Machine-learning estimates for known or invented materials (not simulated directly):

We ran ML-r²SCAN+rVV10 on amorphous Al18Ba13.5Hf9.4O59.2 (remark: a learned potential made the glass) and found that its energy of formation from the elements is -3.38 eV/atom.

We ran ML-r²SCAN+rVV10 on amorphous CrH (atomic ratio Cr:H = 85:15, 1.914 g/cm3) (remark: a learned potential made the glass) and found that its energy of formation from the elements is 0.46 eV/atom.

When amorphous Si–Y–Sr–O–N (22.8 at.% Si, 15.6 at.% Y, 1.6 at.% Sr, 39 at.% O and 21 at.% N) is calculated with ML-r²SCAN+rVV10 (remark: a learned potential made the glass), the energy of formation from the elements is -2.66 eV/atom.

When amorphous Fe82B9Ti6Cr3 is calculated with ML-r2SCAN (remark: a learned potential made the glass), the energy of formation from the elements is 0.10 eV/atom.

We ran ML-r²SCAN+rVV10 on amorphous Ta67Ge22Ti11 oxide (remark: a learned potential made the glass) and found that its energy of formation from the elements is -2.79 eV/atom.

We ran ML-r²SCAN+rVV10 on amorphous Ge3Te53Se44 (remark: a learned potential made the glass) and found that its energy of formation from the elements is 0.09 eV/atom.

When amorphous AlMoBC (atomic ratio Al:Mo:B:C = 28:24:32:16) is calculated with ML-r2SCAN (remark: a learned potential made the glass), the energy of formation from the elements is 0.01 eV/atom.

When amorphous B:H (73 at.% B and 27 at.% H, 2.618 g/cm3) is calculated with ML-r²SCAN+rVV10 (remark: a learned potential made the glass), the energy of formation from the elements is 0.23 eV/atom.

When amorphous Si16.2Nb7.6La7.2Sr3.4O65.6 is calculated with ML-r²SCAN+rVV10 (remark: a learned potential made the glass), the energy of formation from the elements is -3.18 eV/atom.

When amorphous Al–Si–O–N (31.3 at.% Al, 11 at.% Si, 35.2 at.% O and 22.5 at.% N) is calculated with ML-r²SCAN+rVV10 (remark: a learned potential made the glass), the energy of formation from the elements is -2.36 eV/atom.

When amorphous Sc27.7Zr4.7Ti3.5Sr3.1O61 is calculated with ML-r²SCAN+rVV10 (remark: a learned potential made the glass), the energy of formation from the elements is -3.70 eV/atom.

When amorphous Si37Y38B25 oxynitride with 45% N is calculated with ML-r²SCAN+rVV10 (remark: a learned potential made the glass), the energy of formation from the elements is -2.37 eV/atom.

When amorphous SiNO (atomic ratio Si:N:O = 63:29:8, 2.881 g/cm3) is calculated with ML-r²SCAN+rVV10 (remark: a learned potential made the glass), the energy of formation from the elements is -0.68 eV/atom.

When amorphous FeKB (atomic ratio Fe:K:B = 76:18:6) is calculated with ML-r2SCAN (remark: a learned potential made the glass), the energy of formation from the elements is 0.21 eV/atom.

When amorphous Hf79Y13Sr8 oxynitride with 44% N is calculated with ML-r²SCAN+rVV10 (remark: a learned potential made the glass), the energy of formation from the elements is -2.81 eV/atom.

We ran ML-r²SCAN+rVV10 on amorphous Ta95Te5 oxide (remark: a learned potential made the glass) and found that its energy of formation from the elements is -2.94 eV/atom.

When amorphous Al–Ta–La–O–N (18.4 at.% Al, 17.6 at.% Ta, 2.3 at.% La, 34.5 at.% O and 27.1 at.% N) is calculated with ML-r²SCAN+rVV10 (remark: a learned potential made the glass), the energy of formation from the elements is -2.32 eV/atom.

We ran ML-r²SCAN+rVV10 on amorphous Hf17.2Ti10.7Al6.5O65.6 (remark: a learned potential made the glass) and found that its energy of formation from the elements is -3.51 eV/atom.

When melt-quenched amorphous Co25B64P11 (at.%) is calculated with ML-r2SCAN (remark: a learned potential made the glass), the energy of formation from the elements is 0.01 eV/atom.

We ran ML-r²SCAN+rVV10 on amorphous Fe63O27Al10 oxynitride with 62% N (remark: a learned potential made the glass) and found that its energy of formation from the elements is -1.27 eV/atom.

When amorphous In50Ag12Se38 is calculated with ML-r²SCAN+rVV10 (remark: a learned potential made the glass), the energy of formation from the elements is -0.33 eV/atom.

When amorphous NiPbB (atomic ratio Ni:Pb:B = 63:16:21) is calculated with ML-r2SCAN (remark: a learned potential made the glass), the energy of formation from the elements is -0.02 eV/atom.

We ran ML-r²SCAN+rVV10 on amorphous In21Ge12Te63S4 (remark: a learned potential made the glass) and found that its energy of formation from the elements is -0.15 eV/atom.

When amorphous Sb56Ge12Te22Si10 is calculated with ML-r²SCAN+rVV10 (remark: a learned potential made the glass), the energy of formation from the elements is 0.10 eV/atom.